Estimates, from a fitted model

Columns: ML-estimated in-plane lattice constant [ångströms]; ML-estimated average volume per atom [Å³]; ML-estimated heat of formation [eV/atom]
BiFe0.98Ni0.02O3 (R3c): 5.51 12.56 -1.49
cubic Ce1 Os4 Sn12 (Im-3): 9.7 22.2 -0.18
hexagonal F1 La5 Sn3 (P6_3/mcm): 9.6 29.3 -1.33
tetragonal Ir0.76Co0.24O2 (P4_2/mnm): 4.65 10.50 -0.92
Ba3F6I3In (P63/m): 8.3 24.5 -3.12
F6NiSr2 (I4/mmm): 4.49 13.65 -3.52
cubic Dy0.08Tb0.92Ni0.96Sb (F-43m): 6.6 21.2 -0.98
cubic Pd1 Si1 Tm4 (F-43m): 10.7 23.9 -0.72